A fitted model's guesses:

With an ML model of a learned potential, we obtain for amorphous Sb10Ge5Se59Ga26 a dens. of 4.75 g/cm³.